Machine-learning estimates, not calculations

Pm-3m NdCd(110) on P21/c Ca3WO6(010) / ML-estimated r2SCAN+rVV10 (remark: this method failed a lab check: work of separation) / work of separation W_sep: 1.83 J/m²
P21/m Pt6Si5(001) on P6/mmm YSi2(11-20) / ML-estimated r2SCAN+rVV10 / work of separation W_sep: 2.56 J/m²
LaNi₂(100) on a monoclinic hafnium oxide (10-1) substrate / ML-estimated r2SCAN+rVV10 (remark: this method failed a lab check: work of separation) / work of separation W_sep: 1.86 J/m²
P63/mmc NiSb(0001) on R-3m PtTe(0001) / ML-estimated r2SCAN+rVV10 / work of separation W_sep: 2.18 J/m²